Approximate values from a learned model for materials that may not exist:

When CsZn2 [Fd-3m] is calculated with ML-r²SCAN, the lowest volume plasmon energy Ep is 7.8 eV.
We ran ML-HSE on triclinic Na12Nb2Sn3Ge6H6O32 [P-1] and found that its below-gap reflectance is 0.0669.
We ran ML-r2SCAN+rVV10 on R-3m Ba3P2O8(0001) on F-43m CdS(111)A and found that its interface dipole potential step ΔV is -1.94 eV.
When monoclinic V8CSe2 [C2/m] is calculated with ML-r²SCAN, the rms band velocity at the Fermi level is 1.91 ×10⁵ m/s.